Machine-learning estimates, not calculations

According to ML-predicted r2SCAN+rVV10, P4/mmm FePt(101) on Pm-3m CoAl(100) has an ideal work of separation of 4.4 J m⁻². According to ML-predicted r2SCAN+rVV10, I-4 Zr3Te(101) on P63/mmc MoS2(0001) (remark: this method failed a lab check: work of separation) has an ideal work of separation of 1.1 J m⁻². According to ML-predicted r2SCAN+rVV10, tetragonal copper zinc germanium sulfide (001) on defect chalcopyrite zinc aluminum telluride (100) has an ideal work of separation of 0.3 J m⁻². At the ML-predicted r2SCAN+rVV10 level, hexagonal iron monostannide (10-10) on fcc cobalt(100) shows an ideal work of separation of 3.4 J m⁻². At the ML-predicted r2SCAN+rVV10 level, orthorhombic BaAg2(011) on cubic titanium carbide (100) shows an ideal work of separation of 1.3 J m⁻². According to ML-predicted r2SCAN+rVV10, orthorhombic ruthenium diboride (100) on hexagonal scandium monotelluride (10-10) has an ideal work of separation of 1.2 J m⁻². At the ML-predicted r2SCAN+rVV10 level, orthorhombic cobalt digermanide (111) on hexagonal hafnium(10-11) shows an ideal work of separation of 3.8 J m⁻². At the ML-predicted r2SCAN+rVV10 level, tetragonal copper indium diselenide (101) on tetragonal InGaAs2(100) [zincblende (110)] shows an ideal work of separation of 0.7 J m⁻². At the ML-predicted r2SCAN+rVV10 level, tetragonal zirconium silicon selenide (001) on brownmillerite-type dicalcium aluminate (110) (remark: this method failed a lab check: work of separation) shows an ideal work of separation of 0.6 J m⁻². At the ML-predicted r2SCAN+rVV10 level, cubic iridium(110) on rhombohedral barium hexafluorosilicate (11-20) (remark: this method failed a lab check: work of separation) shows an ideal work of separation of 0.5 J m⁻². According to ML-predicted r2SCAN+rVV10, I41/amd Mo2N(100) on R-3m RbHoS2(10-14) (remark: this method failed a lab check: work of separation) has an ideal work of separation of 1.2 J m⁻². According to ML-predicted r2SCAN+rVV10, orthorhombic FeAl6(100) on monoclinic CuAl(11-2) has an ideal work of separation of 2.9 J m⁻². At the ML-predicted r2SCAN+rVV10 level, fcc thorium(111) on hexagonal thulium(0001) shows an ideal work of separation of 2.5 J m⁻². According to ML-predicted r2SCAN+rVV10, orthorhombic Pd2B(010) on tetragonal tin(101) has an ideal work of separation of 2.1 J m⁻². According to ML-predicted r2SCAN+rVV10, Im-3m W(110) on Pm-3m TbHg(111) has an ideal work of separation of 3.3 J m⁻². At the ML-predicted r2SCAN+rVV10 level, the titanium aluminide (101)/monoclinic tungsten trioxide-type tungsten trioxide (010) interface (remark: this method failed a lab check: a work of adhesion's change between two substrates) shows an ideal work of separation of 2.7 J m⁻².